Values estimated by a neural network for known or invented materials (not calculations)

[ML-r²SCAN+rVV10] C2/m TaSb2(001) on I-42m NiSi3P4(102): interface dipole = -1.4 eV
[ML-r²SCAN+rVV10] Pnnm CuSe2(010) on I41/a BaMoO4(101): interface dipole = 0.4 eV
[ML-r²SCAN+rVV10] Cmcm BaPdS2(110) on R-3m Bi2Te3(0001), fit 2: interface dipole = -0.8 eV
[ML-r²SCAN+rVV10] P2/c Lu2WO6(100) on Pnma Ca2Si(100): interface dipole = 0.9 eV
[ML-r²SCAN+rVV10] R-3m SmSI(0001) on top of P21/m V2O5(001): interface dipole = -1.0 eV
[ML-r²SCAN+rVV10] Pm-3m CsPbBr3(110) on top of P42/mnm TiO2(101): interface dipole = 0.1 eV
[ML-r²SCAN+rVV10] P42/mnm IrO2(100) on Fm-3m RbBr(100): interface dipole = 2.7 eV
[ML-r²SCAN+rVV10] P-3m1 Ag2F(10-10) on top of Pnma LaYO3(001): interface dipole = 0.8 eV
[ML-r²SCAN+rVV10] C2/m NbTe2(10-1) on P63/mmc MoTe2(0001): interface dipole = 0.2 eV
[ML-r²SCAN+rVV10] Pa-3 SrN2O6(110) on P-3m1 SrMg2As2(10-11), fit 3: interface dipole = 0.2 eV
[ML-r²SCAN+rVV10] I4/mmm Bi2O2Se(101) on P-3m1 Tm2O2S(01-11): interface dipole = -0.6 eV
[ML-r²SCAN+rVV10] I41/amd Sn(110) on top of I-4 ZnAl2Te4(100): interface dipole = -0.6 eV